amorphous Ba70Si21B9 oxide / ML-r2SCAN+rVV10 (remark: a learned potential made the glass) / formation energy per atom -3.08 eV atom⁻¹
amorphous Ge39Zn31Ba30 oxide / ML-r2SCAN+rVV10 (remark: a learned potential made the glass) / formation energy per atom -2.15 eV atom⁻¹
melt-quenched amorphous Co60Ti9B31 (at.%) / ML-DFT (r2SCAN) (remark: a learned potential made the glass) / formation energy per atom -0.12 eV atom⁻¹
glassy (TiO2)0.551(Bi2O3)0.254(Ga2O3)0.167(Ta2O5)0.029 / ML-r2SCAN+rVV10 (remark: a learned potential made the glass) / formation energy per atom -2.38 eV atom⁻¹
melt-quenched amorphous Ta67Ti33 (at.%) / ML-r2SCAN+rVV10 (remark: a learned potential made the glass) / formation energy per atom 0.15 eV atom⁻¹
glassy (Ga2O3)0.79(Ta2O5)0.21 / ML-r2SCAN+rVV10 (remark: a learned potential made the glass) / formation energy per atom -2.27 eV atom⁻¹
melt-quenched amorphous Fe55W30B7C8 (at.%) / ML-DFT (r2SCAN) (remark: a learned potential made the glass) / formation energy per atom 0.27 eV atom⁻¹
amorphous Fe63Co24B13 / ML-DFT (r2SCAN) (remark: a learned potential made the glass) / formation energy per atom 0.05 eV atom⁻¹
glassy (ZrO2)0.458(La2O3)0.19(HfO2)0.235(Al2O3)0.118 / ML-r2SCAN+rVV10 (remark: a learned potential made the glass) / formation energy per atom -3.65 eV atom⁻¹
amorphous K53Sn21S26 / ML-r2SCAN+rVV10 (remark: a learned potential made the glass) / formation energy per atom -0.83 eV atom⁻¹
amorphous B50P34Co16 oxide / ML-r2SCAN+rVV10 (remark: a learned potential made the glass) / formation energy per atom -2.40 eV atom⁻¹
glassy Si58C32H10 (2.535 g/cc) / ML-r2SCAN+rVV10 (remark: a learned potential made the glass) / formation energy per atom 0.18 eV atom⁻¹
glassy (SiO2)0.473(Ta2O5)0.212(HfO2)0.315 / ML-r2SCAN+rVV10 (remark: a learned potential made the glass) / formation energy per atom -3.14 eV atom⁻¹
amorphous As53La40Sr7 oxide / ML-r2SCAN+rVV10 (remark: a learned potential made the glass) / formation energy per atom -2.64 eV atom⁻¹
glassy Fe50Hf19P25N6 (at.%) / ML-DFT (r2SCAN) (remark: a learned potential made the glass) / formation energy per atom -0.43 eV atom⁻¹
amorphous In71Si20Ge9 oxide / ML-r2SCAN+rVV10 (remark: a learned potential made the glass) / formation energy per atom -2.04 eV atom⁻¹
glassy Sr42C48H10 (at.%, 2.134 g/cc) / ML-r2SCAN+rVV10 (remark: a learned potential made the glass) / formation energy per atom -0.21 eV atom⁻¹
glassy Hf0.63Al0.2B0.17O1.146N0.446 / ML-r2SCAN+rVV10 (remark: a learned potential made the glass) / formation energy per atom -2.86 eV atom⁻¹
glassy Ge30As12Se58 (at.%) / ML-r2SCAN+rVV10 (remark: a learned potential made the glass) / formation energy per atom -0.14 eV atom⁻¹
glassy Hf15Sb51Te34 (at.%) / ML-r2SCAN+rVV10 (remark: a learned potential made the glass) / formation energy per atom -0.17 eV atom⁻¹
amorphous In40Sn32Mg15Ge13 oxide / ML-r2SCAN+rVV10 (remark: a learned potential made the glass) / formation energy per atom -1.90 eV atom⁻¹
glassy (WO3)0.599(HfO2)0.193(SiO2)0.139(La2O3)0.07 / ML-r2SCAN+rVV10 (remark: a learned potential made the glass) / formation energy per atom -2.72 eV atom⁻¹
non-crystalline In₀.₅₈Mg₀.₃₁Ga₀.₁₁O₁.₃₄ / ML-r2SCAN+rVV10 (remark: a learned potential made the glass) / formation energy per atom -2.08 eV atom⁻¹
melt-quenched amorphous Fe35Ni29Co25Zr11 (at.%) / ML-DFT (r2SCAN) (remark: a learned potential made the glass) / formation energy per atom -0.02 eV atom⁻¹
glassy Si67N17H16 (2.412 g/cc) / ML-r2SCAN+rVV10 (remark: a learned potential made the glass) / formation energy per atom -0.11 eV atom⁻¹
melt-quenched amorphous Co58Fe21B21 (at.%) / ML-DFT (r2SCAN) (remark: a learned potential made the glass) / formation energy per atom 0.01 eV atom⁻¹
glassy (TiO2)0.66(GeO2)0.309(In2O3)0.031 / ML-r2SCAN+rVV10 (remark: a learned potential made the glass) / formation energy per atom -2.74 eV atom⁻¹
glassy Ge22P55S23 (at.%) / ML-r2SCAN+rVV10 (remark: a learned potential made the glass) / formation energy per atom -0.02 eV atom⁻¹
glassy (BaO)0.412(SiO2)0.338(B2O3)0.125(Al2O3)0.125 / ML-r2SCAN+rVV10 (remark: a learned potential made the glass) / formation energy per atom -3.09 eV atom⁻¹
glassy Hf5Se95 (at.%) / ML-r2SCAN+rVV10 (remark: a learned potential made the glass) / formation energy per atom -0.03 eV atom⁻¹
glassy Co45Ge20B16P19 (at.%) / ML-DFT (r2SCAN) (remark: a learned potential made the glass) / formation energy per atom -0.04 eV atom⁻¹
amorphous Mg39Te25In20Al16 oxide / ML-r2SCAN+rVV10 (remark: a learned potential made the glass) / formation energy per atom -2.27 eV atom⁻¹